Ni5Zn2B (001) (I4/mmm) by an ML model of the study of adsorption in HSE06 (starting from r²SCAN's structures) -> ΔE_ads(NH3) at the HSE06 level -0.7 eV
a-S0.6Si0.2As0.2 by an ML model of a learned potential -> density (d) 2.2 g/cm^3
Y4Pt9W3N13 (C2/m) by ML-DFT (r2SCAN) -> estimated bandgap 0.0 eV
InP/In0.0625Al0.9375As0.625Sb0.375 on InP(001) by ML-HSE06+SOC (remark: this method failed a lab check) -> CBO (In0.0625Al0.9375As0.625Sb0.375 relative to InP) 0.6 eV
a-Ge25In16S59 by ML-r²SCAN+rVV10 (remark: a learned potential made the glass) -> mass per unit volume 3.8 g/cm^3
BaBiCaF7 (P21/c) by ML-DFT (r2SCAN) -> me* 3 m0
K3RbDy3CoTe8 (P-1), H_i by an ML model of the study of a defect (r²SCAN, against HSE06's band edges) (remark: further charges may be stable) -> ΔEf of the defect at midgap under optimal growth conditions for its formation 1.3 eV
CoAl(110) on Ta-ended TaN(10−11) (tungsten carbide structure) by ML-r²SCAN+rVV10 (remark: this method failed a lab check) -> W_sep 4.0 J/m²
amorphous Sb21As34S25Se20 by ML-r²SCAN+D3 (remark: a learned potential made the glass) -> estimated band gap excluding tail states 1.6 eV
β-Al0.5In0.25Ga1.25O3/β-Al1.5In0.25Ga0.25O3 heterostructure grown on β-In0.25Ga1.75O3(010) by an ML model of a dielectric-dependent hybrid+SOC (remark: this method failed a lab check) -> VBO (β-Al0.5In0.25Ga1.25O3 relative to β-Al1.5In0.25Ga0.25O3) 0.3 eV
Sc7Ni2Ga (P4_2/nmc) by ML-DFT (r2SCAN) -> bulk modulus K 77 GPa
Mn6Ni4B3Pt24 (P-6m2) by ML-DFT (r2SCAN) -> modulus of rigidity 67 GPa
TmBiO3 (011) (Pmmn) by ML-r²SCAN+rVV10 -> surface formation energy 0.9 J/m²
amorphous Al2O3 with a TaTi metal gate by ML-DFT (r2SCAN) (remark: a learned potential made the glass; this method failed a lab check) -> gate electrode EWF 3.8 eV
bilayer of SnCPH3O3 by ML-r²SCAN+rVV10 (remark: this method failed a lab check) -> work of separation W_sep 0.21 J/m²
PtTa on amorphous HfO2 by ML-DFT (r2SCAN) (remark: a learned potential made the glass) -> unrelaxed work of adhesion 3.1 J/m²